Estimated by a model fitted to DFT

surrogate r²SCAN+rVV10 predicts that a Ti(0001)/LaInO3(100) (orthorhombic perovskite structure) stack (remark: this method failed a lab check: a work of adhesion's change between two substrates) has an interface separation energy of 3.96 J m⁻².

surrogate r²SCAN+rVV10 gives orthorhombic HfGeTe4(010)/orthorhombic Sr2PdO3(001) a work of separation per unit area of 0.33 J m⁻².